Approximate values: calculated results with some random noise added.

For As on Si's site next to a vacancy of Si in alpha-quartz SiO2 (P3221) (remark: As_Si–v_Si(-1) has rearranged away from the named sites; the host may rearrange around As_Si–v_Si(-1)), approximate r²SCAN gives the metastable (-1/-2) level relative to the valence band maximum as 4.03 eV.
As for β-W (100) on top of KAlF$_4$ (001) (remark: this method failed a lab check: work of separation), the work of separation per unit area with approximate r2SCAN+rVV10 comes out at 0.47 J/m^2.
If approximate r²SCAN is used for substitutional Tl on Ge or Si sites at the Ge/Si$_{0.25}$Ge$_{0.75}$(001) interface (0.79×10¹⁴ per cm²) (remark: the alloy is an ordered stand-in), the resulting segregation energy E$_{seg}$ from the Si$_{0.25}$Ge$_{0.75}$ interior is about -0.1 eV.
The approximate HSE number for the binding energy E$_b$ (neutral pair from neutral constituents, energy released on pairing) of the Vac$_\text{Si}$–H$_\text{i}$ pair in zircon-type ZrSiO$_4$ (remark: the host may rearrange around v_Si–H_i(0); v_Si(0) can rearrange into a lower defect; the host may rearrange around v_Si(0); v_Si can rearrange into a lower defect) is about 5.5 eV.
The table lists the approximate HSE segregation energy relative to bulk silicon for O as an interstitial at the interface of Si0.5Ge0.5 on Si(001) (1.69×10¹⁴ per cm²) (remark: the alloy is an ordered stand-in) as -0.04 eV.
